Estimates, from a fitted model

For each compound: ML-estimated formation enthalpy per atom [eV per atom]; ML-estimated compression modulus [GPa]; ML-estimated thermal conductivity [W/(m K)]
Lu3As4Cu6Cl3O19: -1.8 72 2.50
zinc dihydride: 0.04 23.2 5.01
Li12Ni2HgCl17: -1.8 32.3 1.14
indium trichloride: -1.4 13.4 1.69
LaCo2: -0.10 95 11.4
Ca6In5N: -0.62 42.9 14.8
Zr2MnN3: -1.5 204 11.8
FeNi8: -0.08 188 107